Surrogate-model predictions

## InAs (110) (F-43m) covered by BaAgP (10-10) (P6$_3$/mmc)
ML-predicted r²SCAN+rVV10 results
work of separation W$_{sep}$: 0.8 J m-2

## Zr$_5$Te$_4$ (110) (I4/m) covered by MgPd (100) (Pm-3m)
ML-predicted r²SCAN+rVV10 results
work of separation W$_{sep}$: 1.9 J m-2

## Mo-terminated MoB$_2$ (0001) covered by Sb (0001)
ML-predicted r²SCAN+rVV10 results
remark: this method has passed no lab check, and failed one on pairs that react
work of separation W$_{sep}$: 2 J m-2

## NbP (001) (I4$_1$md) covered by Nb$_{21}$S$_8$ (100) (I4/m)
ML-predicted r²SCAN+rVV10 results
work of separation W$_{sep}$: 4.2 J m-2